These calculated values have been blurred a little, so none is exact

approximate HSE06 run on C in Fd-3m, As on C's site next to O on C's site finished: transition level above valence band (+2/+1) = 0.01 eV
approximate HSE06 run on w-AlN, vacant N site next to H in an interstitial position finished: transition level above valence band (0/-1) = 4.79 eV
approximate HSE06 run on monoclinic HfO2 in P2_1/c, monoclinic, S atom occupying an O lattice site next to a S atom occupying an O lattice site (remark: a level of S_O–S_O may be missing) finished: transition level above valence band (+4/+2) = 1.35 eV
approximate HSE06 run on B1 MgO, N atom occupying an O lattice site next to a vacant Mg site (remark: N_O–v_Mg can rearrange into a lower defect) finished: transition level above valence band (-1/-2) = 2.45 eV
approximate HSE06 run on diamond cubic Si, divacancy finished: transition level above valence band (-1/-2) = 0.77 eV
approximate HSE06 run on α-quartz SiO2 in P3221, C on O's site next to a vacancy of O (remark: C_O–v_O(-1) has rearranged away from the named sites; C_O–v_O(-2) has rearranged away from the named sites) finished: transition level above valence band (-1/-2) = 5.83 eV
approximate HSE06 run on monoclinic Ga2O3, C atom occupying an O lattice site next to a Hf atom occupying a Ga lattice site (remark: the host may rearrange around C_O–Hf_Ga(+2)) finished: transition level above valence band (+2/+1) = 2.14 eV
approximate HSE06 run on alpha-Al2O3, C atom occupying an O lattice site next to a N atom occupying an O lattice site (remark: the host may rearrange around C_O–N_O(+3)) finished: transition level above valence band (+3/+2) = 2.93 eV